Machine-learning estimates, not calculations

{"formula": "Pnma Cr3C(010) on R-3c LaAlO3(10-11)", "xc": "ML-r2SCAN+rVV10", "remark": "this method failed a lab check: work of separation", "work of separation [J/m2]": 2.07}
{"formula": "Ta(110) on SrO(110) (rock salt structure)", "xc": "ML-r2SCAN+rVV10", "remark": "this method failed a lab check: a work of adhesion's change between two substrates", "work of separation [J/m2]": 2.26}
{"formula": "Pm3̄m NdHg(111)/I4̄ InPS₄(100) interface", "xc": "ML-r2SCAN+rVV10", "remark": "this method failed a lab check: work of separation", "work of separation [J/m2]": 2.46}
{"formula": "Im3̄m W(110)/Pm3̄m ErMg(110) interface", "xc": "ML-r2SCAN+rVV10", "work of separation [J/m2]": 3.39}
{"formula": "Fd-3m ZrMo2(110) on Pm-3m ThTe(110)", "xc": "ML-r2SCAN+rVV10", "work of separation [J/m2]": 2.9}
{"formula": "I4̄ Zr₃Te(110)/P4/nmm BiOBr(001) interface", "xc": "ML-r2SCAN+rVV10", "remark": "this method failed a lab check: work of separation", "work of separation [J/m2]": 1.48}
{"formula": "P6̄m2 TaN(101̄1)/Pmmn TaNi₃(010) interface", "xc": "ML-r2SCAN+rVV10", "work of separation [J/m2]": 4.7}
{"formula": "P-3m1 MgI2(0001) on P-62m CaAgP(10-10)", "xc": "ML-r2SCAN+rVV10", "work of separation [J/m2]": 0.36}
{"formula": "P6/mmm TaB₂(0001)/P6₃/mcm Zr₅Al₃C(0001) interface", "xc": "ML-r2SCAN+rVV10", "work of separation [J/m2]": 4.68}
{"formula": "F4̄3m ScAuSn(110)/Fd3̄m MgAl₂O₄(110) interface", "xc": "ML-r2SCAN+rVV10", "work of separation [J/m2]": 1.25}
{"formula": "Pnma GdScO₃(001)/R3̄m RbYS₂(101̄4) interface", "xc": "ML-r2SCAN+rVV10", "work of separation [J/m2]": 0.83}
{"formula": "Fd3̄m MgCu₂(100)/Cmc2₁ Rb₂Se₃(010) interface", "xc": "ML-r2SCAN+rVV10", "remark": "this method failed a lab check: work of separation", "work of separation [J/m2]": 1.06}
{"formula": "Pnma Ni₃B(010)/Pm3̄m SrMg(100) interface", "xc": "ML-r2SCAN+rVV10", "work of separation [J/m2]": 3.28}
{"formula": "Fe(110) on a RuB₂(110) substrate", "xc": "ML-r2SCAN+rVV10", "remark": "this method has passed no lab check, and failed one on pairs that react", "work of separation [J/m2]": 4.64}
{"formula": "P6/mmm CoSn(10-10) on Cmcm SnSe(010)", "xc": "ML-r2SCAN+rVV10", "remark": "this method failed a lab check: work of separation", "work of separation [J/m2]": 1.08}
{"formula": "R3̄m Bi(0001)/Cmcm Pd₃Te₂(110) interface", "xc": "ML-r2SCAN+rVV10", "work of separation [J/m2]": 0.85}
{"formula": "Fm3̄m KH(100)/P4̄m2 Ga₂AsP(001) [zincblende (100)] interface", "xc": "ML-r2SCAN+rVV10", "work of separation [J/m2]": 0.84}
{"formula": "P4mm BaTiO₃(100)/R3̄m NaLuS₂(101̄4) interface", "xc": "ML-r2SCAN+rVV10", "work of separation [J/m2]": 1.69}
{"formula": "Fm3̄m TbAs(100)/R3̄m KErTe₂(101̄4) interface", "xc": "ML-r2SCAN+rVV10", "remark": "this method failed a lab check: work of separation", "work of separation [J/m2]": 0.71}
{"formula": "P4/nmm PbClF(001)/R3̄m Ba₃Nb₂O₈(011̄2) interface", "xc": "ML-r2SCAN+rVV10", "work of separation [J/m2]": 0.48}
{"formula": "P3̄m1 PtS₂(0001)/P3̄m1 SrZn₂P₂(0001) interface", "xc": "ML-r2SCAN+rVV10", "work of separation [J/m2]": 0.45}
{"formula": "P6₃/m Nb₃S₄(101̄0)/P6₃/mmc Ru(0001) interface", "xc": "ML-r2SCAN+rVV10", "work of separation [J/m2]": 2.42}
{"formula": "Sr(111) on TaB(101) (CrB structure)", "xc": "ML-r2SCAN+rVV10", "remark": "this method has passed no lab check, and failed one on pairs that react", "work of separation [J/m2]": 1.92}
{"formula": "P3̄m1 NiTe₂(0001)/Pnma BaCu₂S₂(100) interface", "xc": "ML-r2SCAN+rVV10", "remark": "this method failed a lab check: work of separation", "work of separation [J/m2]": 0.88}
{"formula": "P63/mcm Ti5Si3(10-10) on F-43m GaP(100)", "xc": "ML-r2SCAN+rVV10", "remark": "this method failed a lab check: work of separation", "work of separation [J/m2]": 3.03}
{"formula": "Pm3̄m FeRh(110)/I4̄2m Cu₂CdSiTe₄(110) interface", "xc": "ML-r2SCAN+rVV10", "remark": "this method failed a lab check: work of separation", "work of separation [J/m2]": 1.69}
{"formula": "Fm3̄m Pt(100)/R3̄m RbYS₂(0001) interface", "xc": "ML-r2SCAN+rVV10", "remark": "this method failed a lab check: work of separation", "work of separation [J/m2]": 0.48}
{"formula": "Fd3̄m MgAl₂O₄(100)/Fm3̄m Ba₂MgWO₆(100) interface", "xc": "ML-r2SCAN+rVV10", "work of separation [J/m2]": 2.09}
{"formula": "Fd3̄m YNi₂(100)/F4̄3m BN(100) interface", "xc": "ML-r2SCAN+rVV10", "remark": "this method failed a lab check: work of separation", "work of separation [J/m2]": 3.28}
{"formula": "Im3̄m Ta(110)/P2₁3 PtAl(110) interface", "xc": "ML-r2SCAN+rVV10", "work of separation [J/m2]": 4.13}
{"formula": "Fd3̄m Ti₂C(100)/I4/mmm NbGa₃(001) interface", "xc": "ML-r2SCAN+rVV10", "work of separation [J/m2]": 3.07}
{"formula": "P31c Si₃N₄(101̄0)/Fd3̄m ZnAl₂O₄(110) interface", "xc": "ML-r2SCAN+rVV10", "work of separation [J/m2]": 3.39}